Properties predicted by machine learning for materials that may not exist (not calculations)

ML-r²SCAN run on amorphous 48.6Ta2O5·31.5La2O3·19.8SiO2 (remark: a learned potential made the glass) finished: formation energy = -3.23 eV atom⁻¹
ML-r²SCAN run on amorphous 30.8Al2O3·60.1GeO2·9.1Ta2O5 (remark: a learned potential made the glass) finished: formation energy = -2.63 eV atom⁻¹
ML-r²SCAN run on amorphous Al47Ta28Sc25 oxide (remark: a learned potential made the glass) finished: formation energy = -3.19 eV atom⁻¹
ML-r²SCAN run on amorphous AlO0.947N0.368 (remark: a learned potential made the glass) finished: formation energy = -2.51 eV atom⁻¹
ML-r²SCAN run on amorphous Si88Sr9V3 oxide (remark: a learned potential made the glass) finished: formation energy = -2.95 eV atom⁻¹
ML-r²SCAN run on amorphous 56.1MgO·38.1SiO2·5.8Y2O3 (remark: a learned potential made the glass) finished: formation energy = -3.04 eV atom⁻¹
ML-r²SCAN run on amorphous As70Mg12Al9Ti9 oxynitride with 36% N (remark: a learned potential made the glass) finished: formation energy = -1.59 eV atom⁻¹
ML-r2SCAN+D3 run on amorphous Ge18As8Ga58Se16 (remark: a learned potential made the glass) finished: formation energy = -0.31 eV atom⁻¹